Compound & Symmetry & Theory & Remark & Predicted E$_{g}$ [eV] \\
\hline
barium silver oxide BaAg$_{3}$O$_{3}$ & Immm, no. 71 & ML-HSE06 hybrid DFT & - & 0.0 \\
Cs$_{15}$Rb$_{5}$H$_{16}$Cl$_{4}$ & Pna2$_{1}$, no. 33 & ML-HSE06 hybrid DFT & - & 3.7 \\
Sr$_{4}$TiBe$_{4}$In$_{2}$P$_{2}$N$_{12}$ & Pc, no. 7 & an ML model of an optimally tuned hybrid & - & 3.8 \\
barium strontium copper oxide Ba$_{4}$Sr$_{3}$CuO$_{8}$ & P3m1, no. 156 & ML-HSE06 hybrid DFT & - & 2.5 \\
RbMg$_{2}$Mn$_{6}$Cd$_{2}$BiTe$_{9}$ & C2, no. 5 & ML-QSGW & - & 2.7 \\
potassium silver manganese bromide KAgMnBr$_{4}$ & I$\bar{4}$, no. 82 & ML-HSE06 hybrid DFT & - & 3.9 \\
strontium yttrium sulfide SrY$_{2}$S$_{4}$ & Cmcm, no. 63 & ML-HSE06 hybrid DFT & - & 2.2 \\
Sc$_{2}$TaC$_{2}$Br & P6$_{3}$/mmc, no. 194 & ML-HSE06 hybrid DFT & - & 0.0 \\
Ag7PS2 & P63/mmc & ML-HSE06+D3 & - & 0.1 \\
HfSiTe$_{3}$ & R$\bar{3}$, no. 148 & ML-HSE06 hybrid DFT & - & 0.8 \\
Rb3AcNb2O8 & P-3m1 & ML-HSE06 hybrid DFT & - & 5.9 \\
Nd2In2CuRu3S6O6 & P21/c & ML-HSE06 hybrid DFT & 4f levels left out & 0.2 \\
manganese rhenium molybdenum oxide MnReMoO$_{8}$ & C2/m, no. 12 & ML-HSE06 hybrid DFT & - & 2.6 \\
AlB$_{12}$H$_{12}$ & C2/c, no. 15 & ML-HSE06 hybrid DFT & - & 2.9 \\
C$_{8}$H$_{18}$N$_{8}$O$_{4}$Se$_{2}$ & P2$_{1}$/c, no. 14 & ML-HSE06 hybrid DFT & - & 4.3 \\
zirconium tin oxide Zr$_{2}$SnO$_{6}$ & P$\bar{3}$c1, no. 165 & ML-HSE06 hybrid DFT & - & 4.9 \\
NiGa8Sn7F40 & P1 & ML-HSE06 hybrid DFT & - & 4.2 \\
lanthanum chromium rhodium oxide La$_{6}$CrRhO$_{12}$ & Pbcm, no. 57 & ML-HSE06 hybrid DFT & - & 2.5 \\
MgLaZrTaO4N2 & P21 & ML-DD-RSH-CAM with spin-orbit coupling & - & 4.2 \\
MgIn$_{7}$Si$_{8}$N$_{16}$ & P1, no. 1 & ML-HSE06 hybrid DFT & - & 0.5 \\
tetragonal BBiO₂PbS & P4/nmm, #129 & ML-HSE06 hybrid DFT & - & 1.0 \\
BiAlTeO6 & P312 & ML-G0W0 with spin-orbit coupling & - & 4.0 \\
Sr$_{4}$Hf$_{3}$Si(BO$_{3}$)$_{8}$ & P$\bar{1}$, no. 2 & ML-HSE06 hybrid DFT & - & 7.0 \\
Ag$_{2}$In$_{2}$Te$_{3}$S & C2, no. 5 & ML-DD-RSH-CAM with spin-orbit coupling & - & 1.2 \\
C$_{12}$H$_{12}$CaAl$_{4}$Se$_{5}$S & P$\bar{1}$, no. 2 & ML-HSE06 hybrid DFT & - & 3.8 \\
strontium zinc selenide Sr$_{2}$ZnSe$_{3}$ & Pnma, no. 62 & ML-HSE06 hybrid DFT & - & 2.8 \\
rubidium potassium cadmium iodide RbKCdI$_{4}$ & P2$_{1}$/m, no. 11 & ML-HSE06 hybrid DFT & - & 3.8 \\
Ca-Mg-Cd compound CaMg$_{4}$Cd$_{2}$ & P4$_{2}$/mnm, no. 136 & ML-HSE06 hybrid DFT & - & 0.0 \\
La$_{2}$Hf$_{2}$PaSb$_{3}$O$_{17}$ & Pm, no. 6 & ML-HSE06 hybrid DFT & - & 4.3 \\
Sn(ReO$_{3}$)$_{2}$ & Pa$\bar{3}$, no. 205 & ML-evGW0 & - & 1.5 \\
gadolinium manganese oxide GdMnO$_{4}$ & I4$_{1}$/amd, no. 141 & ML-HSE06 hybrid DFT & - & 3.0 \\
Sc$_{2}$AlSiSe$_{4}$ & P$\bar{3}$m1, no. 164 & ML-HSE06 hybrid DFT & - & 1.0 \\